Estimated by a model fitted to DFT

## ZnO (P63mc), Zn-site Zr with an adjacent Zn vacancy carrying total charge 0, wurtzite
ML-predicted r2SCAN results
activation energy for migration: 1.62 eV

## WC-type TaN, vacancy-assisted Br on N sites (with V_N)
ML-r2SCAN results
hopping barrier for long-range diffusion: 4.77 eV

## SiC, W interstitial with charge +4, 4H
ML-predicted HSE06 results
hopping barrier for long-range diffusion: 2.38 eV

## GaN (P63mc), Ge migration by the interstitial mechanism, wurtzite, charge 0
ML-estimated r2SCAN results
migration barrier: 1.12 eV

## BeO, interstitial La with charge +3, wurtzite
ML-predicted HSE06 results
migration enthalpy: 2.8 eV

## diamond, Zn on interstitial sites in the +2 charge state
estimated HSE06 results
diffusion barrier: 1.27 eV

## GaAs (F-43m), vacancy-mediated O diffusion, zinc-blende, on As's site, paired with a vacancy of As, charge +2
estimated r2SCAN results
rate-limiting migration barrier: 2.39 eV

## ZrO2 (P42/nmc), interstitial Au diffusion, tetragonal, charge -1
surrogate r2SCAN results
migration energy: 1.32 eV

## LaAlO3 (R-3c, no. 167), vanadium hopping between interstitial positions, rhombohedral, q = +5
estimated r2SCAN results
migration barrier: 2.7 eV

## rhombohedral LiTaO3, vacancy-mediated I_O (V_O partner) in the +1 charge state
ML-HSE06 results
rate-limiting migration barrier: 3.68 eV

## TiN (Fm-3m), Cr migration by the vacancy mechanism, rock-salt, on N's site, paired with a vacancy of N
ML-r2SCAN results
migration enthalpy: 3.67 eV

## rutile SnO2, +2 state of Ge_int
ML-predicted HSE06 results
activation energy for migration: 1 eV

## GaP, Hf_i [+2], zinc-blende
estimated HSE06 results
migration barrier: 1.75 eV

## Hf0.5Zr0.5O2 in hafnia's polar orthorhombic form, with Hf and Zr in alternate (001) planes, interstitial Si atoms in the +2 charge state
ML-HSE06 results
migration energy: 1.72 eV

## TiO2, Si interstitial carrying total charge +2, rutile
estimated r2SCAN results
rate-limiting migration barrier: 1.08 eV

## Cu2O (Pn-3m), +4 state of Ti interstitial, cuprite
ML-r2SCAN results
activation energy for migration: 1.05 eV

## ZnTe (F-43m), interstitial In atoms [+3], zinc-blende
ML-estimated r2SCAN results
diffusion barrier: 1.24 eV

## InGaAs2 (P-4m2), interstitial Hf in charge state 0, ordered zinc-blende
ML-r2SCAN results
migration energy: 1.19 eV

## GeO2, +3 state of interstitial Mo, α-quartz
surrogate HSE06 results
migration barrier: 0.94 eV

## AlN (P63mc), Pt in interstitial configuration [+2], wurtzite
surrogate r2SCAN results
hopping barrier for long-range diffusion: 1.68 eV

## Ge, Si_int with charge +1, diamond-cubic
estimated HSE06 results
migration barrier: 0.78 eV

## InP (F-43m), -1 state of Au on interstitial sites, zinc-blende
ML-predicted r2SCAN results
migration barrier: 0.75 eV

## SiO2, As_O with a neighbouring V_O with charge +1, α-quartz
estimated r2SCAN results
migration barrier: 3.93 eV

## ZnS (F-43m), migration of interstitial tungsten, zinc-blende, charge +1
surrogate HSE06 results
energy barrier for diffusion (excluding formation): 1.1 eV